Estimated by a model fitted to DFT

compound	symmetry	case	functional	result
zinc-blende GaP	F-43m	Cd on Ga's site next to Cl on P's site	surrogate HSE06	binding energy E_b for Cd_{Ga}′ + Cl_{P}× → (Cd_{Ga}–Cl_{P})′ (energy cost of separating the pair) 0.51 eV
anatase titanium dioxide	-	Y_{Ti}-Be_{i} associate	ML-HSE06	binding energy E_b for Y_{Ti}× + Be_{i}•• → (Y_{Ti}–Be_{i})•• (energy cost of separating the pair) -0.03 eV
monoclinic ZrO2	P21/c	La on Zr's site next to Zn on Zr's site	estimated HSE06	binding energy E_b for La_{Zr}× + Zn_{Zr}× → (La_{Zr}–Zn_{Zr})× (energy cost of separating the pair) 1.44 eV
α-aluminum oxide	-	Ti_{Al}-Cu_{i} associate	ML-HSE06	binding energy E_b for neutral defects (energy cost of separating the pair) 2.78 eV
low quartz (silica)	-	Be_{i}-F_{i} associate	estimated HSE06	binding energy E_b for Be_{i}•• + F_{i}′ → (Be_{i}–F_{i})• (energy cost of separating the pair) 3.1 eV
cubic Sc2O3	Ia-3	F on O's site next to Ga on Sc's site	surrogate HSE06	binding energy E_b for neutral defects (energy cost of separating the pair) 0.57 eV
ceria (cerium dioxide)	#225	V_{Ce}-N_{i} associate	estimated HSE06	binding energy E_b for V_{Ce}′′′′ + N_{i}• → (V_{Ce}–N_{i})′′′ (energy cost of separating the pair) 2.37 eV
diamond cubic Si	Fd-3m	P on Si's site next to interstitial Li	ML-HSE06	binding energy E_b for P_{Si}• + Li_{i}• → (P_{Si}–Li_{i})•• (energy cost of separating the pair) -0.55 eV
zinc blende SiGe	-	Pd_{Ge}-Be_{i} associate, alloy in an ordered configuration	ML-predicted HSE06	binding energy E_b for Pd_{Ge}× + Be_{i}× → (Pd_{Ge}–Be_{i})× (energy cost of separating the pair) 1.16 eV
α-quartz GeO2	P3121	Ba on Ge's site next to Li on Ge's site	ML-predicted HSE06	binding energy E_b for Ba_{Ge}′′ + Li_{Ge}′′′ → (Ba_{Ge}–Li_{Ge})′′′′′ (energy cost of separating the pair) -1.91 eV
germanium-I	-	Fe_{i}-O_{i} associate	ML-HSE06	binding energy E_b for Fe_{i}• + O_{i}× → (Fe_{i}–O_{i})• (energy cost of separating the pair) 0.41 eV
beta-silicon carbide	-	N_{C}-Fe_{i} associate	ML-predicted HSE06	binding energy E_b for N_{C}• + Fe_{i}• → (N_{C}–Fe_{i})•• (energy cost of separating the pair) -0.47 eV
zincite (zinc oxide)	-	V_{Zn}-C_{i} associate	ML-predicted HSE06	binding energy E_b for V_{Zn}′′ + C_{i}• → (V_{Zn}–C_{i})′ (energy cost of separating the pair) 3 eV
HfZrO4 (HZO)	#7	Be_{Zr}-N_{i} associate, alloy in an ordered configuration	ML-predicted HSE06	binding energy E_b for Be_{Zr}′′ + N_{i}•• → (Be_{Zr}–N_{i})× (energy cost of separating the pair) 2.55 eV
2H-molybdenum disulphide	#194	Mg_{Mo}-Te_{S} associate	ML-estimated HSE06	binding energy E_b for Mg_{Mo}′′′ + Te_{S}× → (Mg_{Mo}–Te_{S})′′′ (energy cost of separating the pair) 0.24 eV
cuprite (copper(I) oxide)	-	C_{Cu}-H_{i} associate	estimated HSE06	binding energy E_b for C_{Cu}• + H_{i}× → (C_{Cu}–H_{i})• (energy cost of separating the pair) 1.46 eV
bixbyite In2O3	Ia-3	interstitial Fe next to interstitial Mn	surrogate HSE06	binding energy E_b for Fe_{i}• + Mn_{i}× → (Fe_{i}–Mn_{i})• (energy cost of separating the pair) 0.55 eV
sphalerite-type cadmium telluride	-	I_{Te}-Na_{i} associate	ML-estimated HSE06	binding energy E_b for n-type limit, E_F = E_c (energy cost of separating the pair) -0.11 eV
alpha-tin monoxide	#129	La_{Sn}-K_{i} associate	ML-predicted HSE06	binding energy E_b for neutral defects (energy cost of separating the pair) 0.83 eV
monoclinic HfO2	P21/c	Sn on Hf's site next to interstitial vanadium (V, which isn't a vacancy)	ML-HSE06	binding energy E_b for Sn_{Hf}′′ + vanadium_{i}′ → (Sn_{Hf}–vanadium_{i})′′′ (energy cost of separating the pair) 0.21 eV
beta-Si3N4	P63/m	Br on N's site next to La on Si's site	ML-estimated HSE06	binding energy E_b for neutral defects (energy cost of separating the pair) 3.33 eV
InGaZnO4 (IGZO)	#10	Ca_{In}-Ta_{Zn} associate, alloy in an ordered configuration	ML-predicted HSE06	binding energy E_b for n-type limit, E_F = E_c (energy cost of separating the pair) 0.45 eV
tetragonal rutile tin dioxide	-	silicon atom occupying an oxygen lattice site paired with an interstitial vanadium atom	ML-estimated HSE06	binding energy E_b for Si_{O}•••• + vanadium_{i}••• → (Si_{O}–vanadium_{i})••••••• (energy cost of separating the pair) -2.57 eV
zinc blende gallium arsenide	#216	Zn_{Ga}-Ni_{i} associate	ML-estimated HSE06	binding energy E_b for neutral defects (energy cost of separating the pair) 0.74 eV